Machine-learning estimates, not calculations

Ag(111) [Fm-3m]/Co(0001) [P63/mmc] junction; ML-r2SCAN+rVV10; W_sep: 2.64 J/m²
SrTl(111) [Pm-3m]/ScRh3(110) [Pm-3m] junction; ML-r2SCAN+rVV10; W_sep: 2.69 J/m²